Tl<sub>2</sub>B<sub>2</sub>As<sub>5</sub> (space group Amm2) by ML-r2SCAN+rVV10 => predicted VBM–CBM gap 0.00 eV
junction between ZnCdSe (43.75% Zn) and MgSeTe (25% Te), pseudomorphic on Si<sub>0.25</sub>Ge<sub>0.75</sub>(001) by ML-HSE06 + spin-orbit coupling (remark: this method failed a lab check) => valence band step from MgSe<sub>0.75</sub>Te<sub>0.25</sub> to Zn<sub>0.4375</sub>Cd<sub>0.5625</sub>Se 0.11 eV
Sb (space group Cmce), dilute La solute by ML-r2SCAN+rVV10 => solution energy relative to the elemental solute -1.78 eV
Ge<sub>14</sub>Al(210) surface (space group P4<sub>2</sub>/mnm) by ML-r2SCAN => γ<sub>surf</sub> 1.05 J m-2